Surrogate-model predictions

germanium, extra, interstitial C atom beside Si in place of one Ge atom / ML-predicted HSE06 / Fermi-level-dependent binding energy at the conduction band's bottom 0.44 eV